monoclinic Ba$_3$Al$_2$Ga$_{10}$As$_8$P$_6$ in C2 / ML-G0W0 with spin-orbit coupling / estimated band gap E$_g$ 1.42 eV
MgCu2-type dysprosium dialuminide / ML-DFT-r2SCAN / plasma energy ħω_p (r2SCAN) 3.69 eV
Os (0001)/LiYF$_4$ (101) (scheelite structure) interface / ML-r²SCAN+rVV10 (remark: this method failed a lab check) / separation work 0.53 J/m2
β-Al0.5In0.5GaO3/β-Al0.25Ga1.75O3 on β-In0.25Ga1.75O3(001) / an ML model of a dielectric-dependent hybrid + spin-orbit coupling (remark: this method failed a lab check) / CBO (β-Al$_{0.25}$Ga$_{1.75}$O$_3$ relative to β-Al$_{0.5}$In$_{0.5}$GaO$_3$) 0.11 eV